These calculated values have been blurred a little, so none is exact

At the approximate HSE06 level, Be on Ga's site next to interstitial F in wurtzite GaN (P63mc) (remark: Be_Ga–F_i can rearrange into a lower defect) shows an ε(-/2-) − E$_v$ of 2.33 eV.
According to approximate HSE06, an oxygen divacancy in baddeleyite-type HfO$_2$ has a pair binding energy (> 0 is attractive) for V$_\text{O}^{••}$ + V$_\text{O}^{••}$ → (V$_\text{O}$–V$_\text{O}$)$^{••••}$ of -1.17 eV.
At the approximate HSE06 level, a magnesium atom occupying an aluminum lattice site adjacent to a hydrogen interstitial in sapphire (Al$_2$O$_3$) shows an ε(0/2-) − E$_v$ of 6.08 eV.
According to approximate HSE06, a tantalum atom occupying a zirconium lattice site adjacent to an yttrium atom occupying a zirconium lattice site in monoclinic ZrO$_2$ has a pair binding energy (> 0 is attractive) for Ta$_\text{Zr}^{×}$ + Y$_\text{Zr}$′ → (Ta$_\text{Zr}$–Y$_\text{Zr}$)′ of 0.05 eV.
At the approximate HSE06 level, a phosphorus atom occupying a silicon lattice site adjacent to a sulfur atom occupying an oxygen lattice site in α-quartz SiO$_2$ (P3$_2$21, #154) shows a pair binding energy (> 0 is attractive) for neutral pair from neutral constituents of 1.18 eV.